Machine-learning estimates, not calculations

estimated HSE06 gives the complex formed by potassium in an interstitial position and aluminum at a substitutional site (K(i)–Al(C)) in diamond (C) a binding energy E_b (energy cost of separating the pair) for (Al(C)-K(i))^• formed from Al(C)^× + K(i)^• of 0.85 eV.
ML-estimated HSE06 gives the complex formed by potassium in an interstitial position and a magnesium substitutional on hafnium (K(i)–Mg(Hf)) in monoclinic HfO2 (#14) a binding energy E_b (energy cost of separating the pair) for (Mg(Hf)-K(i))′ formed from Mg(Hf)′′ + K(i)^• of 1.27 eV.
ML-HSE06 predicts that the complex formed by a missing germanium atom and a sulfur substitutional on silicon (VGe–SSi) in zinc-blende SiGe (#216) (alloy with ordered site occupancy) (remark: shallow levels aren't counted) has an ε(−/2−) − E_v of 0.95 eV.
estimated HSE06 predicts that the complex formed by a tungsten substitutional on zinc and an aluminum substitutional on zinc (WZn–AlZn) in zinc-blende ZnS (#216) has a binding energy E_b (energy cost of separating the pair) for (Al(Zn)-W(Zn))′ formed from Al(Zn)^• + W(Zn)′′ of 0.88 eV.
estimated HSE06 gives the complex formed by a sodium substitutional on aluminum and a magnesium substitutional on aluminum (NaAl–MgAl) in AlN (aluminum nitride) (remark: shallow levels aren't counted) an ε(2−/3−) − E_v of 2.58 eV.
ML-predicted HSE06 predicts that C on Ga's site next to Sn on Ga's site in zinc-blende GaSb (F-43m) (remark: shallow levels aren't counted) has an ε(2+/0) − E_v of 0.39 eV.
ML-estimated HSE06 predicts that interstitial hafnium diffusion in orthorhombic YF3 (#62) (doubly positive) has a migration barrier of 1.78 eV.
ML-estimated HSE06 predicts that the complex formed by a tin substitutional on germanium and a molybdenum substitutional on germanium (SnGe–MoGe) in alpha-quartz GeO2 (#152) (remark: shallow levels aren't counted) has an ε(+/0) − E_v of 3.15 eV.
ML-estimated r²SCAN predicts that interstitial tantalum diffusion in ZnTe (zinc telluride) (net charge 0) has a migration barrier of 1.31 eV.
ML-estimated HSE06 gives Hf on B's site next to P on B's site in h-BN (P63/mmc) a binding energy E_b (energy cost of separating the pair) for neutral defects of 1.33 eV.
surrogate HSE06 predicts that the complex formed by lithium in an interstitial position and a nitrogen substitutional on oxygen (Li(i)–N(O)) in bixbyite In2O3 (#206) (remark: shallow levels aren't counted) has an ε(+/0) − E_v of 1.41 eV.
ML-HSE06 gives the complex formed by a fluorine substitutional on oxygen and a silver substitutional on gallium (FO–AgGa) in β-Ga2O3 (#12) a binding energy E_b (energy cost of separating the pair) for neutral defects of 3.8 eV.
surrogate HSE06 gives the complex formed by a missing oxygen atom and an iron substitutional on aluminum (VO–FeAl) in rhombohedral LaAlO3 (#167) a binding energy E_b (energy cost of separating the pair) for neutral defects of 1.23 eV.
ML-predicted HSE06 predicts that the complex formed by a phosphorus substitutional on silicon and a sodium substitutional on silicon (PSi–NaSi) in beta-Si3N4 has a binding energy E_b (energy cost of separating the pair) for neutral defects of 5.08 eV.
ML-HSE06 gives Be on Si's site next to Nb on Si's site in Si2N2O (Cmc21) (remark: shallow levels aren't counted) an ε(−/2−) − E_v of 4.83 eV.
ML-HSE06 predicts that the complex formed by chromium in an interstitial position and a tin substitutional on zirconium (Cr(i)–Sn(Zr)) in monoclinic ZrO2 has a binding energy E_b (energy cost of separating the pair) for (Sn(Zr)-Cr(i))′′′ formed from Sn(Zr)′′ + Cr(i)′ of 0.07 eV.